# Output of a DFT surrogate for real and hypothetical materials (not simulated directly)

Within ML-r2SCAN+rVV10 with HSE06 band edges, TiO2 (112) [I4_1/amd] on top of Lu2Ti2O7 (110) is found to have a valence band offset of TiO2 with respect to Lu2Ti2O7 of 0.0 eV.
Within ML-r2SCAN+rVV10 with HSE06 band edges, Rb2O (110) on top of CoAl2O4 (100) is found to have a valence band offset of Rb2O with respect to CoAl2O4 of 1.7 eV.
Within ML-r2SCAN+rVV10, bilayer Ta2GeTe4 (remark: this method failed a lab check) is found to have a W_sep of 0.34 J/m².
Within ML-r2SCAN+rVV10, Hf (10-10) on top of Rb2Se3 (010) (remark: this method failed a lab check) is found to have an ideal work of separation of 2.6 J/m².
Pt3Bi on amorphous ZrO2 was studied in ML-r2SCAN meta-GGA (remark: a learned potential made the glass; this method failed a lab check), where its effective gate work function φm,eff equals 4.6 eV.
Within ML-HSE06 hybrid DFT, Ac3 Al10 Mg2 O26 Sc3 (#19) is found to have an estimated bandgap of 6.2 eV.
an AlAs/ZnS1−xSex (x = 0.25) heterostructure (substrate: GaAs(001)) was studied in ML-HSE06+SOC (remark: this method failed a lab check), where its conduction band offset of ZnS0.75Se0.25 with respect to AlAs equals -0.1 eV.
Within ML-r2SCAN meta-GGA, intermetallic BaYPt2Ga2 (#164) is found to have a bulk modulus B of 78 GPa.
a-AlSe (atomic ratio Al:Se = 14:86) was studied in ML-r2SCAN+rVV10 (remark: a learned potential made the glass), where its energy of formation ΔEf equals -0.2 eV atom⁻¹.
Within ML-HSE06+SOC, an In0.3125Ga0.6875As0.125Sb0.875/MgS1−xSex (x = 0.375) heterostructure (substrate: GaAs(001)) (remark: this method failed a lab check) is found to have a conduction band offset of MgS0.625Se0.375 with respect to In0.3125Ga0.6875As0.125Sb0.875 of 0.5 eV.
titanium silicon zinc oxide glass (Ti₀.₆₄Si₀.₂₃Zn₀.₁₃O₁.₈₇) was studied in ML-r2SCAN+rVV10 (remark: a learned potential made the glass), where its Young's modulus (Y) equals 100 GPa.
TbAl2Zn12Si2Au2 (P1) was studied in ML-r2SCAN meta-GGA, where its shear modulus G equals 36 GPa.
Ba6Mg19In4 (P1) was studied in ML-r2SCAN meta-GGA, where its ωp equals 2.0 eV.
Within ML-r2SCANh, Be7 Cd8 Mg1 P32 Si16 (#81) is found to have an E_form of -0.4 eV atom⁻¹.
intermetallic HoPd5Ca (#123) was studied in ML-r2SCAN meta-GGA, where its bulk modulus B equals 112 GPa.
amorphous Si69Be31 oxide was studied in ML-r2SCAN meta-GGA (remark: a learned potential made the glass), where its per-atom formation energy equals -2.9 eV atom⁻¹.